README: all listed values are machine-learned estimates of what the stated method would give and should not be cited as calculations or measurements. Some random noise has been added.

ML-HSE06 | B at an interstitial site paired with interstitial S at nearest-neighbour distance in cubic BN | neutral-pair binding energy (positive when the pair is more stable than its separate neutral parts) | 4.5 eV
We report the ML-r2SCAN segregation energy for an extra Ta atom between lattice sites at an interface site in the Ni3Ge/Si(110) stack (remark: an idealized interface) as -2.39 eV.
The ML-HSE06 data give the interstitial-to-cluster binding energy for one Ag atom in an interstitial position bound to a monovacancy with four Ga substituted in its first shell in Ge (remark: all defects neutral) as 3.3 eV.
The association energy (energy released on pairing, with all species neutral) that ML-HSE06 assigns to the Y_Si substitutional defect immediately neighbouring the S_i defect in SiGe is about 1.83 eV.
Checked the ML-HSE06 pairing energy (isolated neutral defects minus neutral pair, positive if bound) for the nearest-neighbour pair of Cd substituting for Si and Ag occupying one Si site in SiGe, ordered as zinc blende (the real alloy is random) and got 0.5 eV.
The predicted relaxed separation work for Bi(0001) on V-ended 211 MAX-type V2AlC(0001) with a sheet density of 5.2e14 N atoms per cm² between them (remark: this method has passed no lab check, and failed one on pairs that react), using ML-r2SCAN+rVV10, is about 0.98 J/m².
If ML-HSE06 is used for an interstitial Zn atom captured by a vacancy on the Sr sublattice in SrTiO3 (I4/mcm), the resulting pair dissociation energy (energy needed to split the neutral pair into isolated neutral defects) is 5.9 eV.
With exchange and correlation described by ML-r2SCAN+rVV10, the separation energy per unit area (after relaxation, impurity kept on the side that minimizes the energy) for In(101) on corundum-type Al2O3(0001) with F at 1.17 monolayer coverage where the two meet (remark: this method failed a lab check: a work of adhesion's change between two substrates) is 1.73 J/m2.
The entry for the nearest-neighbour pair of a single La atom replacing Si and a single F interstitial in SiGe, ordered as zinc blende (the real alloy is random) records the ML-HSE06 neutral-pair binding energy (positive when the pair is more stable than its separate neutral parts) as about 1.5 eV.
For a pair of adjacent defects in Si3N4 (P63/m) comprising the Li interstitial and a single C atom replacing Si (remark: all defects neutral), ML-HSE06 gives the pair binding energy as about 1.3 eV.
The ML-HSE06 functional places the pair binding energy (energy of the isolated neutral defects minus that of the neutral pair) for a defect pair in hexagonal La2O3 with a single Ba atom replacing La next to an empty La lattice site at -0.7 eV.
Entry for an interface between Gd3Si5 and SiGe(001) containing a substitutional S atom (remark: an idealized interface): ML-r2SCAN minimum segregation energy (interface minus semiconductor interior, at the most favourable site) = about -4.8 eV.
We report the ML-r2SCAN segregation energy (energy change on moving the dopant from inside the semiconductor to its most stable interface site) for Be on a host lattice site at the plane of contact between HfOs and Si(110) (remark: an idealized interface) as -2.16 eV.
The relaxed work of separation (impurity left on the energetically preferred surface) obtained with ML-r2SCAN+rVV10 for the interface between W(110) and WC-ended ζ-Fe2N-type W2C(110) containing 5.6e14 C atoms per square centimetre (remark: this method has passed no lab check, and failed one on pairs that react) is 4.8 J/m².
In this work, the defect binding energy (pair and separate parts all uncharged, positive means bound) for interstitial Sc in the first coordination shell of Li on the Ge sublattice in SiGe, ordered as zinc blende (the real alloy is random) at the ML-HSE06 level is 3.0 eV.
In ML-r2SCAN, the relaxed separation work associated with the Ag(111)/rutile-type SnO2(100) junction incorporating 1.2e15 O atoms per square centimetre (remark: not checked against measurements) is 0.56 J/m2.
